Surrogate-model predictions

| Compound | Method | Remark | W_sep [J/m^2] |
|---|---|---|---|
| orthorhombic Ba2ZnSb2(010) on top of cubic MnS(100) | ML-predicted r2SCAN+rVV10 | - | 0.7 |
| B35 CoSn(10-10) on top of trigonal CaCd2P2(10-11) | ML-predicted r2SCAN+rVV10 | this method failed a lab check: work of separation | 1.3 |
| cubic HfRu(100) on top of tetragonal WB(001) | ML-predicted r2SCAN+rVV10 | - | 5.6 |
| layered perovskite Ca3Ti2O7(100) on top of orthorhombic Sb2Se3(100) | ML-predicted r2SCAN+rVV10 | - | 0.3 |
| Fe(110) on LaAlO3(10−10) (rhombohedral perovskite structure) | ML-predicted r2SCAN+rVV10 | this method failed a lab check: a work of adhesion's change between two substrates | 1.3 |
| I4/mmm Hf3Te2(001) on P63/mmc Co(0001) | ML-predicted r2SCAN+rVV10 | - | 1 |
| hexagonal BeO(11-20) on top of cubic BP(100) | ML-predicted r2SCAN+rVV10 | - | 1.5 |
| cubic Ta3Al2C(100) on top of cubic YSb(100) | ML-predicted r2SCAN+rVV10 | - | 2.1 |